These calculated values have been blurred a little, so none is exact

formula, system, method, ε(-/2-) − Ev [eV]
ferroelectric orthorhombic hafnium oxide, complex of Ti on the Hf site and N on the O site, approximate HSE06, 3.94